{"formula": "MoRh6Pd", "sg": "P4/mmm", "xc": "ML-HSE06 hybrid DFT", "estimated band gap [eV]": 0.0}